crystal  space group  method  reflectance in the transparent region below the gap
monoclinic PbTi₂O₆  C2/m  ML-HSE06  0.166